About these data: all values are estimated by a machine-learned model of the named method and are neither calculated nor measured. Some random noise has been added.

ML-estimated HSE06 | Ge on Si's site next to interstitial W in Si2N2O (Cmc21) | pair binding energy (neutral pair from neutral constituents, > 0 is attractive) | about 0.9 eV
Going by ML-estimated HSE06, the complex binding energy for neutral defects (> 0 is attractive) for a chlorine–fluorine defect pair (Cl$_{\mathrm{i}}$–F$_{\mathrm{N}}$) in hexagonal BN should be about 5.8 eV.
If ML-estimated HSE06 is used for S$_{i}$-S$_{i}$ in HfO$_{2}$ (Pca2$_{1}$), the resulting binding energy E$_{b}$ (neutral pair from neutral constituents, energy cost of separating the pair) is about 1.41 eV.
Note that the ML-estimated HSE06 binding energy (positive if they attract) (between neutral defects) for a defect pair of the vanadium interstitial and Li at the Zn position in cubic ZnS is 3.98 eV.
Question: For the sulfur adatom immediately neighbouring an adsorbed carbon atom in ML MoSe2, what is the pair binding energy (neutral charge states, negative if unbound) in ML-estimated HSE06? Answer: 1.4 eV.
Q: What is the ML-estimated HSE06 binding energy (positive if they attract) (between neutral defects) for Hf at an interstitial site next to the C self-interstitial (Hf_i–C_i) in carbon (Fd-3m, cubic)? A: 4.5 eV.
We consider a Te–Zr defect pair (Te_O–Zr_i) in ferroelectric orthorhombic hafnia, for which the ML-estimated HSE06 binding energy of the complex (neutral pair from neutral constituents, positive if bound) is about 0.3 eV.
With the ML-estimated HSE06 functional, the neutral-pair binding energy for the nearest-neighbour pair of one boron atom adsorbed on the sheet and an adsorbed scandium atom in ML MoTe2 works out to about 0.42 eV.
Evaluating the binding energy (positive if they attract) (between neutral defects) for the (Sb_S–Zn_i) defect complex in tungstenite (WS2) (P6_3/mmc) with ML-estimated HSE06 gives about 0.92 eV.
